Estimates, from a fitted model

Columns: ML-estimated fundamental gap [electronvolts]; ML-estimated electronic dielectric constant; ML-estimated formation enthalpy [eV/atom]; ML-estimated Debye temperature Θ_D [kelvin]; ML-estimated incompressibility [GPa]
ZnSb0.85P0.15, 0.63, 19.1, -0.10, 255, 58
Ag6.27Ba6Sn0.73S16, 1.82, 5.8, -1.13, 209, 42.1
ScAg(AsS3)2, 1.72, 7.5, -0.63, 233, 32.6
EuTiAg2Te4, 0.82, 10.7, -0.79, 144, 31.8
YErNb2O8, 4.68, 4.55, -3.44, 444, 168
BiCeO8P2, 3.32, 3.36, -2.73, 396, 95
CdZnO2, 2.72, 4.39, -1.52, 340, 132
GeTeS, 1.58, 7.4, -0.26, 179, 20.1
K0.98Rb0.02VO3, 3.04, 3.14, -2.43, 293, 28.4
SrCaZnN2, 1.89, 5.5, -0.74, 389, 80
CsMgSbSe3, 1.83, 5.5, -1.00, 153, 18.9
orthorhombic SnW0.02Mo0.98O4 [Pnna, No. 52], 1.32, 5.6, -1.95, 519, 188
Cs2NaCeCl5.7O0.3, 3.54, 2.55, -2.50, 180, 21.1
La2O9Ti2V, 2.08, 4.93, -3.40, 461, 131
Rb2Gd2Sb2Te9, 0.65, 11.4, -0.87, 146, 24.4
V0.2La1.8CdS4, 1.91, 6.1, -1.87, 255, 66
Eu3SbAs3O, 0.46, 12.8, -1.52, 206, 46.9
Al0.99Ba0.01As0.99Se0.01, 2.19, 8.2, -0.60, 379, 73
Sm2Ta4Ti4O21, 3.36, 4.98, -3.33, 460, 149
Zn0.7Mg6.3NiO8, 4.69, 3.27, -2.73, 815, 165
TmAlP2O8, 7.87, 2.84, -3.19, 575, 121
Pt(ReO4)2, 2.37, 4.28, -1.32, 199, 24.8
orthorhombic BaCeAgS3 [Pnma, No. 62], 2.09, 5.7, -1.91, 240, 49.5
CuGa0.03Al0.97GeS4, 2.60, 5.9, -0.77, 341, 55